Surrogate-model predictions

Q: What does ML-r2SCAN+rVV10 give for cubic ZrRh3(100)/face-centered cubic Pt(110)?
A: The work per unit area to separate the interface into two free surfaces is 5.01 J/m^2.

Q: What does ML-r2SCAN+rVV10 give for Fd-3m MgAl2O4(100) on I4/m Ba2CaWO6(110)?
A: The work per unit area to separate the interface into two free surfaces is 2.43 J/m^2.

Q: What does ML-r2SCAN+rVV10 give for La(001) on HfGeO4(001) (scheelite structure) (remark: this method failed a lab check: a work of adhesion's change between two substrates)?
A: The reversible work per unit area to separate the interface into two free surfaces is 2.9 J/m^2.

Q: What does ML-r2SCAN+rVV10 give for P6/mmm LaGa2(10-11) on Fm-3m ZrN(100)?
A: The work per unit area to separate the interface into two free surfaces is 1.47 J/m^2.